Estimates from a network trained on simulations for materials that may not exist:

We ran ML-r²SCAN+U on monoclinic LaO6V3 (#15) and found that its effective mass (holes) is 6.4 m_0. We ran ML-r²SCAN+rVV10 on CaMgW2N4 (P-3m1) and found that its effective mass (holes) is 0.43 m_0. We ran ML-DFT (r2SCAN) on cubic B2F8Pb (#225) and found that its effective mass (holes) is 2.92 m_0. When tetragonal anhydrous cadmium sulfate (CdSO4) (#82) is calculated with ML-DFT (r2SCAN), the effective mass (holes) is 5.3 m_0. When orthorhombic HfNaO4Sc (#26) is calculated with ML-r²SCAN+rVV10, averaged at 300 K, the average hole effective mass is 2.60 m_0. When monoclinic C8H6N6NiZn (#15) is calculated with ML-DFT (r2SCAN), the effective mass (holes) is 8.5 m_0. When HgTeBr (C2/m) is calculated with ML-r²SCAN+rVV10, the effective mass (holes) is 0.52 m_0. When rhombohedral N16Si3Sn8Ti (#155) is calculated with ML-DFT (r2SCAN), the effective mass (holes) is 1.71 m_0. When monoclinic Cs2Cu2HfS4 (#12) is calculated with ML-r²SCAN+rVV10, the effective mass (holes) is 0.91 m_0. We ran ML-r²SCAN+rVV10 on C16H22CdN4O8 (P-1) and found that its effective mass (holes) is 10.3 m_0. We ran ML-r²SCAN+rVV10 on monoclinic Cl6Cs2KTl3 (#12) and found that its effective mass (holes) is 3.8 m_0. We ran ML-r²SCAN+rVV10 on monoclinic C11H12O2Se2 (#4) and found that its effective mass (holes) is 6.2 m_0. When monoclinic CaO8P2Pt (#15) is calculated with ML-DFT (r2SCAN), the effective mass (holes) is 3.18 m_0. When triclinic Ce3O16P4 (#1) is calculated with ML-r²SCAN+U, the effective mass (holes) is 8.1 m_0. When K15SrSb3S9I8 (P1) is calculated with ML-DFT (r2SCAN), the effective mass (holes) is 15.8 m_0. We ran ML-DFT (r2SCAN) on RbLiLa2Ti4O12 (P21/c) and found that its effective mass (holes) is 6.1 m_0. When orthorhombic BaF7P (#74) is calculated with ML-DFT (r2SCAN), the effective mass (holes) is 4.2 m_0. We ran ML-r²SCAN+rVV10 on C30H28Ba2NiGe4 (Cc) and found that its effective mass (holes) is 14.0 m_0. When tetragonal As2Fe3O18P4 (#87) is calculated with ML-r²SCAN+U, the effective mass (holes) is 21.5 m_0. We ran ML-HSE06 with spin-orbit coupling where it matters, averaged at 300 K, over all directions on Ag2CdSiS4 (P21/c) and found that its ⟨mh*⟩ (HSE06) is 1.42 m_0. When hexagonal Mn2O3Sr (#186) is calculated with ML-r²SCAN+U, the effective mass (holes) is 2.95 m_0. When C6H8K2S8 (P21/c) is calculated with ML-r²SCAN+rVV10, the effective mass (holes) is 6.7 m_0. When Pr6NiIrSe3O10 (P-3m1) is calculated with ML-DFT (r2SCAN), the effective mass (holes) is 2.36 m_0. When monoclinic B2Mo2O9 (#6) is calculated with ML-DFT (r2SCAN), the effective mass (holes) is 3.5 m_0.